Estimates, from a fitted model

Columns: ML-estimated index of refraction; ML-estimated band gap energy [electronvolts]; ML-estimated bulk modulus [GPa]; ML-estimated Debye temperature θ_D [K]
KInSi2S6 2.18 3.1 26 250
Cd2GeS4 2.33 2.7 44 240
KTiVSe5 3.01 0.50 23 180
(NH4)2Cd2(TeO4)3 1.81 4.1 31 260
Bi2SeBr2O11 2.02 3.8 48 240
Pb0.552Cd0.2457Ca0.0273Sr0.175F2 1.67 5.5 65 250
BaLa2Cu3P2O12 1.91 2.5 100 410
Sr1.01Fe0.01Si0.98Sn1.01S0.7O4.3 (space group C2/c) 1.87 3.3 80 400
NaLuV2O7 1.92 3.0 67 370
BeGeAs2 3.42 1.4 78 410
BeGa2O4 1.88 5.6 210 670
Cs2Sm4Ce2O11 2.03 3.5 100 340
Te3In2AgCl 2.89 1.4 24 140
PCl5 (space group Pbcm) 1.79 3.8 7.7 160
OsI2O 3.44 0.72 38 150
Mn3In2(GeO4)3 1.94 2.9 150 470
Pd3CSe4O13 2.00 2.6 27 230
NaTbO2 (space group Pnma) 1.83 5.5 100 430
Ba1.3Sr0.7CdAs2 3.35 1.1 42 220
CsPd2I6 2.48 1.3 12 98
K3LiFeCl6 1.60 3.2 22 240
CuI2(H2O)2 2.02 2.4 16 170
CaCoON0.1S0.9 2.25 1.6 74 340
PrZrO3 1.71 1.9 160 440
Ag3PS3 2.61 2.4 34 150
NaZn0.6Sn1.4O4 (space group Pnma) 1.91 3.6 140 480
Cs2KNi2BrCl6 1.70 3.0 19 170
SnH8Cl6O2 1.66 4.8 11 200
Rb2CaGeO4 1.66 4.8 55 300
CsMgF3 1.45 10.5 44 320
Cs10Na2Ni2Cl6O5 1.69 2.7 21 150
ZnH4SeO6 1.60 5.0 35 340